{"compound": "elemental rhodium", "space_group": "P6₃/mmc", "system": "dilute Al solute", "method": "ML-r²SCAN", "solution energy E_sol (elemental solute reference) [eV]": -2.00}